Estimated by a model fitted to DFT

Formula & Case & Functional & Result \\
\hline
monoclinic HfO₂ & Cu–Sn complex (Cu_Hf–Sn_Hf) & estimated DFT-HSE06 & association energy ((Cu_Hf–Sn_Hf)× formed from Cu_Hf× + Sn_Hf×, > 0 is attractive) 0.22 eV \\
4H-SiC & Te–Be complex (Te_C–Beᵢ) & ML-predicted DFT-HSE06 & association energy ((Te_C–Beᵢ)•• formed from Te_C•• + Beᵢ×, > 0 is attractive) 0.57 eV \\